{"formula": "monoclinic In5Ga4Sn", "sg": "Cm", "xc": "ML-r2SCAN", "lowest of the three principal unscreened plasma energies [eV]": 5.99}
{"formula": "hexagonal Na3Co2H9", "sg": "P63/mmc", "xc": "ML-r2SCAN shifted to the HSE06 gap", "E_onset (direct absorption, α = 10/μm) [eV]": 4.52}